{"compound": "amorphous Si15Te57Se28", "method": "ML-r2SCAN+D3", "remark": "a learned potential made the glass", "predicted gap without tail states [eV]": 1.19}
{"compound": "amorphous Si0.8La0.15Sr0.05O1.12N0.5", "method": "ML-HSE06", "remark": "a learned potential made the glass", "predicted gap with tail states [eV]": 4.49}
{"compound": "amorphous (SiO2)0.63(Al2O3)0.308(Y2O3)0.062", "method": "ML-r2SCAN", "remark": "a learned potential made the glass", "predicted gap with tail states [eV]": 4.54}
{"compound": "amorphous Sb9Se79S12", "method": "ML-r2SCAN+D3", "remark": "a learned potential made the glass", "predicted gap without tail states [eV]": 1.43}
{"compound": "amorphous Al44Sb44Ta12 oxynitride with 11% N", "method": "ML-HSE06", "remark": "a learned potential made the glass", "predicted gap with tail states [eV]": 3.56}
{"compound": "amorphous Sc55Si45 oxynitride with 24% N", "method": "ML-r2SCAN", "remark": "a learned potential made the glass", "predicted gap with tail states [eV]": 3.25}
{"compound": "amorphous Ta0.51Si0.41Y0.08O1.11N0.74", "method": "ML-r2SCAN", "remark": "a learned potential made the glass", "predicted gap with tail states [eV]": 2.47}
{"compound": "amorphous Ga16Ge16S68 (at.%)", "method": "ML-HSE06", "remark": "a learned potential made the glass", "predicted gap without tail states [eV]": 2.74}
{"compound": "amorphous As95Ti5 oxide", "method": "ML-HSE06", "remark": "a learned potential made the glass", "predicted gap with tail states [eV]": 4.34}
{"compound": "amorphous Ge18Sb30Se52 (at.%)", "method": "ML-HSE06", "remark": "a learned potential made the glass", "predicted gap without tail states [eV]": 1.72}
{"compound": "amorphous (La2O3)0.481(SiO2)0.311(TiO2)0.207", "method": "ML-r2SCAN", "remark": "a learned potential made the glass", "predicted gap with tail states [eV]": 3.80}
{"compound": "amorphous Ge48Al32La20 oxynitride with 29% N", "method": "ML-r2SCAN", "remark": "a learned potential made the glass", "predicted gap with tail states [eV]": 2.99}
{"compound": "amorphous Si19Sb14Se28S39 (at.%)", "method": "ML-r2SCAN+D3", "remark": "a learned potential made the glass", "predicted gap without tail states [eV]": 2.19}
{"compound": "amorphous Si54Mg28Sc18 oxide", "method": "ML-r2SCAN", "remark": "a learned potential made the glass", "predicted gap with tail states [eV]": 4.34}
{"compound": "amorphous SiO2–Sc2O3–Al2O3 (90.1 mol% SiO2, 5.5 mol% Sc2O3, 4.4 mol% Al2O3)", "method": "ML-r2SCAN", "remark": "a learned potential made the glass", "predicted gap with tail states [eV]": 4.64}
{"compound": "amorphous Sc43Si40Sr17 oxynitride with 38% N", "method": "ML-HSE06", "remark": "a learned potential made the glass", "predicted gap with tail states [eV]": 3.97}
{"compound": "amorphous Ga11As46S43 (at.%)", "method": "ML-HSE06", "remark": "a learned potential made the glass", "predicted gap without tail states [eV]": 2.06}
{"compound": "amorphous Y55Si41Mg4 oxide", "method": "ML-r2SCAN", "remark": "a learned potential made the glass", "predicted gap with tail states [eV]": 4.55}
{"compound": "amorphous Si0.42Y0.4La0.18O1.31N0.27", "method": "ML-r2SCAN", "remark": "a learned potential made the glass", "predicted gap with tail states [eV]": 3.57}
{"compound": "amorphous Si0.58Al0.3Y0.12O1.13N0.44", "method": "ML-HSE06", "remark": "a learned potential made the glass", "predicted gap with tail states [eV]": 4.59}
{"compound": "amorphous Sb12Ga13S75", "method": "ML-HSE06", "remark": "a learned potential made the glass", "predicted gap without tail states [eV]": 1.96}
{"compound": "amorphous Si64Mg25Sc11 oxynitride with 15% N", "method": "ML-HSE06", "remark": "a learned potential made the glass", "predicted gap with tail states [eV]": 4.66}
{"compound": "amorphous Si19Ge11Sb5S65", "method": "ML-r2SCAN+D3", "remark": "a learned potential made the glass", "predicted gap without tail states [eV]": 2.54}
{"compound": "amorphous Si5As42Te29S24 (at.%)", "method": "ML-HSE06", "remark": "a learned potential made the glass", "predicted gap without tail states [eV]": 1.79}